Throughout this document, values are a machine-learned model's estimates of what the named functional would produce, not calculations or measurements. Some random noise has been added.

As for a film of Os(0001) on Nb2O5(111) (B-type pentoxide structure) with 4.0e14 H atoms per square centimetre at the interface (remark: not checked against measurements), the relaxed film-substrate work of separation with surrogate r2SCAN comes out at 1.16 J/m2.
In the surrogate r2SCAN+rVV10 description of Ru(0001) in contact with C-ended W2C(110) (ζ-Fe2N structure) across an interface containing Cl at an areal density of 6.7 nm^-2 (remark: this method has passed no lab check, and failed one on pairs that react), the relaxed work of separation (impurity left on the energetically preferred surface) is about 0.8 J/m².
In this work, the interfacial work of separation (both surfaces relaxed, impurity retained by the one that binds it more strongly) for Pd(111) on HfO2(101) (tetragonal zirconia structure) with 4.5 atoms of O per square nanometre between them (remark: not checked against measurements) at the surrogate r2SCAN level is 0.87 J/m².
The work of separation (relaxed separated slabs minus the joined interface, per unit area, with the impurity on its preferred side) for the interface between Bi(0001) and Mo2C(111) (ζ-Fe2N structure) containing Ti at 2.7 atoms per nm² (remark: not checked against measurements), according to surrogate r2SCAN, is 1.8 J/m².
With the surrogate r2SCAN functional, the work of separation for the interface between Cu(001) and N-ended tungsten carbide-type TaN(10-12) containing H impurities at 8.0e14 cm⁻² (remark: not checked against measurements) works out to 1.02 J/m².
Using surrogate r2SCAN, we find that the separation energy per unit area (after relaxation, impurity kept on the side that minimizes the energy) for Cr(110) on α-cristobalite-type SiO2(101) with P at an areal density of 8.2 nm^-2 where the two meet (remark: not checked against measurements) is about 0.09 J/m².
For quartz-type SiO2(0001) covered first with B at an areal density of 13.6 nm^-2 and then with TiN(001) (remark: not checked against measurements), the impurity-modified work of separation at the surrogate r2SCAN level of theory is 0.0 J/m².
The surrogate r2SCAN value of the interfacial work of separation (both surfaces relaxed, impurity retained by the one that binds it more strongly) for V(110) on LaInO3(100) (orthorhombic perovskite structure) with H at 6.4 atoms per nm² trapped beneath the film (remark: not checked against measurements) is about 2.5 J/m2.
[surrogate r2SCAN] The relaxed film-substrate work of separation for the Ta(110)-on-Al2O3(100) (β-gallia structure) interface carrying 3.1e14 atoms/cm² of Ti (remark: not checked against measurements) is 0.4 J/m2.
The surrogate r2SCAN number for the film-substrate work of separation (including relaxation, with the impurity remaining on the surface where it is more stable) of Au(001) in contact with scheelite-type HfGeO4(001) across an interface containing an amount of P equivalent to 0.38 ML (remark: not checked against measurements) is about 0.4 J/m².
Within the surrogate r2SCAN approximation, the work of separation for the Mo(110)/baddeleyite-type HfO2(111) interface with 2.1e14 F atoms per square centimetre (remark: not checked against measurements) takes the value 1.41 J/m².
The impurity-modified work of separation obtained with surrogate r2SCAN+rVV10 for wurtzite-type AlN(10-10) coated with Al(111), with F at an areal density of 6.5 nm^-2 at the boundary (remark: this method failed its lab check) is about 2.4 J/m2.
